A fitted model's guesses for known or invented materials.

GdPt2Sn2C in I4/mmm | ML-r2SCAN | resistivity times mean free path along best axis: 15.7 ×10⁻¹⁶ Ω m²
HoCu4Al2 in I4/mmm | ML-r2SCAN | resistivity times mean free path along best axis: 12.5 ×10⁻¹⁶ Ω m²
Sr3NbZn3Si2S6 in P4/m | ML-r2SCAN | resistivity times mean free path along best axis: 35.7 ×10⁻¹⁶ Ω m²
ordered Ba4Mg4In0.5Ga2.5 in P63/mmc | ML-r2SCAN | resistivity times mean free path along best axis: 37.4 ×10⁻¹⁶ Ω m²
CaY3Pa3Au4 in R-3m | ML-r2SCAN | resistivity times mean free path along best axis: 26.8 ×10⁻¹⁶ Ω m²
Hf6Ru5In in Immm | ML-r2SCAN | resistivity times mean free path along best axis: 24.4 ×10⁻¹⁶ Ω m²
Sr8Ga3Ni8O21 in I-4 | ML-r²SCAN+U | resistivity times mean free path along best axis: 123 ×10⁻¹⁶ Ω m²
Mn2Hg3Ga in Fmmm | ML-r2SCAN | resistivity times mean free path along best axis: 15.1 ×10⁻¹⁶ Ω m²